ML-r2SCAN+rVV10 gives KAgUSe3 (Cmcm) (temperature: 300) a lattice contribution to the thermal conductivity at room temperature (directional average, single isotope per element, r2SCAN + BTE) of 1.48 W/mK.